Compound  Symmetry  Theory  Static permittivity
MgZn2Te3  Cc, #9  ML-r²SCANh  8.9
Ca2NiFeO6  P312  ML-r²SCAN+U and HSE06  14.4